ML-r2SCAN+rVV10 gives C5H8LiNO4 (100) in Pnc2 an E_vac − E_VBM of 5.74 eV. an ML model of the study of a defect (r2SCAN, against HSE06's band edges) gives a N atom occupying a S lattice site (N_S) in FePa2S6 in P4cc (remark: further charges may be stable) a mid-gap defect formation energy in the most favourable chemical-potential limit of 2.07 eV. ML-HSE06 with spin–orbit coupling predicts that InSb0.4375P0.5625/In0.25Al0.75As0.75Sb0.25 on In0.375Al0.625As(001) (remark: this method failed a lab check) has a CBM of the second layer relative to the first layer of 0.56 eV. ML-r2SCAN meta-GGA predicts that Li3Zn8 in P-1 has a bulk modulus K of 64 GPa.